{"formula": "trigonal TlAu3S2", "sg": "P-3m1", "xc": "ML-DFT-HSE06", "predicted band gap Eg [eV]": 1.69}
{"formula": "YZn12 on 6H-SiC(000-1)", "xc": "ML-DFT-r2SCAN", "interface energy E_int [J/m²]": 1.88}